Neither calculated nor measured, every value below is a machine-learned model's estimate of what the named method would find. Some random noise has been added.

Evaluating the pair binding energy (neutral pair from neutral constituents, energy cost of separating the pair) for a substitutional P impurity at the Se site neighboring the Na interstitial (P_Se–Na_i) in 2H-WSe2 with estimated HSE06 gives 1.64 eV.
Using estimated HSE06, we find that the binding energy Eb (energy released on pairing) for neutral defects for Sb on B's site next to Se on As's site in cubic BAs (F-43m) is 0.4 eV.
The pairing energy for neutral defects (positive means attraction) that estimated HSE06 assigns to Sb on Sc's site next to interstitial S in cubic Sc2O3 (Ia-3) is 4.4 eV.
Applied to substitutional Cl on the Se site adjacent to an extra W atom on the monolayer in MoSe$_2$ monolayer, estimated HSE06 gives the neutral-pair binding energy (positive when the pair is more stable than its separate neutral parts) as about 2.1 eV.
Here the binding energy (cost of moving the two defects far apart, all species neutral) for a single Ta atom replacing W and Ti at a site normally held by W in adjacent positions in the WS$_2$ monolayer lattice is given by estimated HSE06 as 1.1 eV.
Going by estimated HSE06, the association energy (neutral defects, positive if bound) for the Cr-F pair (CrW–FS) in 2H-tungsten disulfide should be 1.2 eV.
Question: For the complex formed by a Br-for-Te substitution and a Br-for-Te substitution (BrTe–BrTe) in zinc telluride (F-43m, no. 216), what is the binding energy (positive if they attract) (between neutral defects) in estimated HSE06? Answer: 0.4 eV.
With estimated HSE06, the binding energy (positive if they attract) (between neutral defects) for a defect pair of Cu incorporated on the N sublattice and F incorporated on the O sublattice in sinoite (Si2N2O) is about 3.25 eV.
Estimated HSE06 puts the pair binding energy (> 0 is attractive) for neutral pair from neutral constituents for As on Ti's site next to interstitial S in anatase TiO2 (I41/amd) at about 2.94 eV.
At the estimated HSE06 level, the association energy (neutral pair from neutral constituents, positive = bound) for Sb on Si's site next to interstitial Ag in 3C-SiC (F-43m) is about 0.2 eV.
What does estimated HSE06 give for the binding energy of the complex (positive if bound) for neutral defects of a complex of an interstitial Co atom and Si replacing O (Co$_{i}$–Si$_{O}$) in wurtzite ZnO (P6$_{3}$mc, no. 186)? about 3.3 eV.
